# A fitted model's guesses for possibly hypothetical materials

[ML-DFT (PBEsol)] HfZr7BiN10 [R3m]: shear modulus = 62 GPa
[ML-DFT (PBEsol)] (001)-oriented MgCu surface [P4/nmm]: surface energy = 0.84 J/m²
[ML-r2SCAN+rVV10 with HSE06 band edges] Os(0001) on LaInO3(010) (orthorhombic perovskite structure): electron barrier = 1.82 eV
[an ML model of a learned potential] amorphous AsSbS (atomic ratio As:Sb:S = 22:16:62): density = 3.37 g/cm³
[ML-r2SCAN with hybrid band edges] Ge7Sn/Ti0.9Ba0.1O1.9 interface (remark: a learned potential made the glass; this method failed a lab check): electron barrier = 1.67 eV
[ML-DFT (r2SCAN)] Nb3Fe gate on Al2O3 (remark: a learned potential made the glass; this method failed a lab check): effective work function = 3.85 eV
[ML-r2SCAN+rVV10] orthorhombic Ag2BaSnS4 (001)/ε-Cu15Si4 (110) junction (remark: this method failed a lab check): work of separation = 1.37 J/m²
[ML-r2SCAN+rVV10 with HSE06 band edges] tetragonal GeO2 (100)/tetragonal Ba4As2O (001) heterojunction: valence offset (film less substrate) = -3.73 eV
[ML-r2SCAN on a learned potential's paths] fcc Pd, Pd hopping between interstitial positions, path: the easiest: migration barrier = 0.30 eV
[ML-r2SCAN+rVV10] LaAgGeTe3 [P21/m]: hole mass = 0.64 m_e
[ML-DFT (PBEsol)] (101)-oriented Cs2Ti6O6N3 surface [C2221]: work function = 2.30 eV
[ML-DFT (r2SCAN)] CuS on an AlGaN2 (000-1) substrate: interface energy = 1.67 J/m²
[ML-r2SCAN with hybrid band edges] InGaAs2/Al0.7Si0.3O1.65 interface (remark: a learned potential made the glass; this method failed a lab check): electron barrier = 3.67 eV
[ML-r2SCAN+rVV10 with HSE06 band edges] rock-salt KH (100)/tetragonal CuGaS2 (110) heterojunction: valence offset (film less substrate) = -0.47 eV
[ML-r2SCAN+rVV10 with HSE06 band edges] trigonal MgO2H2 (0001) with a hexagonal C (0001) overlayer (remark: this method failed a lab check): electron barrier = 5.18 eV
[ML-DFT (r2SCAN)] Ca8Y4Ge9Au15 [P-3]: formation energy = -0.81 eV per atom
[ML-r2SCAN+rVV10] HfMg4Se6 [R3m]: hole mass = 0.97 m_e
[ML-hybrid DFT (HSE06)] (0001)-oriented CaCu2GeS4 surface [P3], from the bulk band edges: ionization energy = 5.21 eV
[an ML model of a dielectric-dependent hybrid with spin–orbit coupling] junction between CaHfO3 and La0.5Y0.5LuO3 (substrate: PrScO3(001)) (remark: this method failed a lab check): hole barrier from the first layer into the second = -0.99 eV
[ML-HSE06 with spin–orbit coupling] junction between InAsP (P fraction 0.6875) and In0.875Ga0.125As0.6875P0.3125 (substrate: InP(001)) (remark: this method failed a lab check): electron barrier from the first layer into the second = -0.16 eV
[an ML model of a dielectric-dependent hybrid with spin–orbit coupling] junction between Ba0.5Ca0.5Hf0.25Sn0.75O3 and La0.5Bi0.5ScO3 (substrate: K0.5Ag0.5NbO3(001)) (remark: this method failed a lab check): electron barrier from the first layer into the second = 0.24 eV
[ML-r2SCAN+rVV10 with HSE06 band edges] SnHNbO4 [P21], F on O's site (remark: further charges may be stable): transition level above valence band (+1/0) = 2.68 eV
[ML-DFT (r2SCAN)] CdSi gate on Al2O3 (remark: a learned potential made the glass; this method failed a lab check): effective work function = 3.96 eV
[ML-hybrid DFT (HSE06)] Ra7Ba25O32 [P-6m2]: estimated band gap = 3.21 eV
[ML-DFT (r2SCAN)] amorphous Sb75Al15Y10 oxide (remark: a learned potential made the glass): formation energy = -2.12 eV/atom
[ML-DFT (r2SCAN)] (001)-oriented W5Ga2 surface [I4/mmm]: work function = 3.80 eV
[ML-r2SCAN, quasi-harmonic to first order] Ba3YRu2O9 [Pm-3m]: mean linear thermal expansion at 300 K by r2SCAN = 8.0 10⁻⁶/K
[ML-HSE06 with spin–orbit coupling] In0.75Ga0.25As/GaSb on Ge(110) (remark: this method failed a lab check): electron barrier from the first layer into the second = 0.46 eV
[ML-r2SCAN+U and HSE06] MnFeScRhO6 [P3m1]: static dielectric constant = 19.0
[ML-DFT (r2SCAN)] ScPt7Si2 [I4/mmm]: plasma frequency = 4.29 eV
[ML-DFT (r2SCAN)] Sr6Zn12Si9SnGe2 [R3m]: plasma frequency = 3.03 eV
[ML-r2SCAN+rVV10] C7H9N3O2 [P1]: shear modulus = 6.3 GPa